Surrogate-model predictions

Formula	Functional	Work of separation W_sep [J/m2]
film of MoTe2(001) [P2_1/m] on TaSe3(001) [P2_1/m]	surrogate r2SCAN+rVV10	0.3
film of ThN(100) [Fm-3m] on NbAu2(11-20) [P6/mmm]	surrogate r2SCAN+rVV10	2.78
film of Pb(110) [Fm-3m] on MoO2(001) [P4_2/mnm]	surrogate r2SCAN+rVV10	0.95
film of YPtSb(110) [F-43m] on AlTaO4(010) [Pbcn]	surrogate r2SCAN+rVV10	1.2